# Neural-network predictions for real and hypothetical materials (not first-principles results)

ML-DFT-r2SCAN predicts that YScIrB2 (P4/nmm) has a cohesive energy (E_coh) of 6.33 eV/atom.
ML-r²SCAN+rVV10 predicts that MnNb3F18 (P-1) has a cohesive energy (E_coh) of 5.12 eV/atom.